ML-r2SCAN meta-GGA gives La4Se5 (space group I4/m) a Young's modulus of 75 GPa. ML-r2SCAN meta-GGA gives Be8V2Zn6Ni9Mo3 (space group R3) a Young's modulus of 224 GPa.